According to ML-r2SCAN, TcFe₃ [#51] has a bulk modulus K of 195 GPa.
According to ML-r2SCAN+rVV10, a-Al-Si-O-N (cation ratio Al:Si = 62:38, N/(N+O) = 0.33) (remark: a learned potential made the glass) has a per-atom formation energy of -2.4 eV atom⁻¹.
According to ML-HSE06, a titanium-for-aluminum substitution in La₄Al₂O₉ [#14] (remark: further charges may be stable) has an acceptor ionization energy (-/0) of 5.2 eV.
According to ML-r2SCAN, Ca₂MgSc₄Ga₂Pt₂Au₅ [#99] has a bulk modulus K of 91 GPa.